Surrogate-model predictions

We ran ML-estimated HSE06 on Li on Si's site next to S on O's site in α-quartz SiO2 (P3221) and found that its binding energy (positive if they attract) (Fermi level at the valence band's top) is 7.92 eV.